{"formula": "(1 1 -1) Na4CdWO6 surface", "sg": "#12", "xc": "ML-r2SCAN+rVV10", "ionization potential [eV]": 4.38}
{"formula": "Ba4Y4PSe3S", "sg": "Fmm2", "case": "(101) surface", "xc": "ML-r2SCAN+rVV10", "work function [eV]": 2.52}
{"formula": "(1 1 1) Cu3Rh20B6 surface", "sg": "#225", "xc": "ML-RPBE", "adsorption energy of H by RPBE [eV]": -0.47}
{"formula": "Sr2GeS4", "sg": "#11", "case": "S antisite on the Sr site (S_Sr)", "xc": "ML-r2SCAN+rVV10 with HSE06 band edges", "remark": "further charges may be stable", "transition level above valence band (+1/0) [eV]": 0.72}
{"formula": "(1 1 4) BaZn2Hf2O7 surface", "sg": "#139", "xc": "ML-DFT (r2SCAN)", "surface energy [J/m2]": 1.23}
{"formula": "a-Mg21.9Zr11.4B8.8O57.9", "xc": "ML-r2SCAN+rVV10", "remark": "a learned potential made the glass", "density [g/cm³]": 3.76}
{"formula": "Ru(0001) on SiO2(0001) (quartz structure)", "xc": "ML-r2SCAN+rVV10", "remark": "this method failed a lab check", "work of separation [J/m²]": 0.37}
{"formula": "FrRb3I3F", "sg": "Pm-3m", "xc": "ML-r2SCAN and r2SCAN+rVV10", "static dielectric constant": 5.87}
{"formula": "CdS0.8125Se0.1875/MgSe0.9375Te0.0625 on InP(001)", "xc": "ML-HSE06 + spin-orbit coupling", "remark": "this method failed a lab check", "hole barrier from the first layer into the second [eV]": 0.05}
{"formula": "cubic Rb2PtCl6(110)/tetragonal CsN3(101) interface, fit 2", "xc": "ML-r2SCAN+rVV10 with HSE06 band edges", "valence offset (film less substrate) [eV]": -1.67}
{"formula": "AgCd2GaS4", "sg": "Pmn21", "case": "H on S's site, in the growth that favours it most", "xc": "ML-r2SCAN with HSE06 band edges", "remark": "further charges may be stable", "formation energy with Fermi level in mid gap [eV]": 1.55}
{"formula": "Ac3Mn3Tl2H4O18", "sg": "#36", "case": "Cl substituting for O (Cl_O)", "xc": "ML-r2SCAN with HSE06 band edges", "remark": "further charges may be stable", "transition level above valence band (+1/0) [eV]": 1.81}
{"formula": "amorphous SiO2/HfO2 with a dipole layer of Ra oxide (3.6×10¹⁴ cations/cm²)", "xc": "ML-DFT (r2SCAN)", "remark": "a learned potential made the glass; this method failed a lab check; the HfO2 is largely crystalline", "threshold shift [V]": -1.120}
{"formula": "MoSi-terminated Mo3Si(001) covered by CuZn(110)", "xc": "ML-r2SCAN+rVV10", "remark": "this method failed a lab check", "work of separation [J/m²]": 3.21}
{"formula": "Rb2K2RuO4", "sg": "#12", "xc": "ML-DFT (r2SCAN)", "formation energy [eV/atom]": -1.40}
{"formula": "Fe3In", "sg": "Fm-3m", "xc": "ML-DFT-PBEsol", "resistivity at 300 K [μΩ cm]": 14.5}